# Output of a DFT surrogate

## C [P63/mmc], dilute V solute
ML-r2SCAN+rVV10 results
impurity solution energy relative to its pure element: 4.45 eV

## antimony (Sb) [R3̄m], isolated Ti impurity
ML-r2SCAN+rVV10 results
impurity solution energy relative to its pure element: 0.70 eV

## manganese (Mn) [P4₁32], isolated Cr impurity
ML-r2SCAN meta-GGA results
impurity solution energy relative to its pure element: 0.08 eV

## lanthanum (La) [P6₃/mmc], isolated As impurity
ML-r2SCAN meta-GGA results
impurity solution energy relative to its pure element: -2.36 eV